Within ML-r2SCAN, PdS2Ti (R-3m) is found to have a single-crystal elastic constant C12 of 56 GPa.